| formula | space group | theory | D(E_F) [per eV per atom] |
|---|---|---|---|
| Zr3Sc3Mn5Co3Si2C3 | Cmmm | ML-r²SCAN | 0.443 |
| Rh4HfCaSi4 | No. 123 | ML-r²SCAN | 0.310 |
| CdMn2TeAs2Se2 | No. 8 | ML-r2SCAN+rVV10 | 0.212 |
| LaRuTi | P2/m | ML-r²SCAN | 0.93 |
| ZnNi2ZrY | No. 44 | ML-r²SCAN | 0.65 |
| HoMn2O6 | P-31m | ML-r2SCAN+U | 0.572 |
| Rh2Ir21V2Be3 | No. 194 | ML-r²SCAN | 0.77 |
| Al8Cr4Si3 | No. 2 | ML-r²SCAN | 0.257 |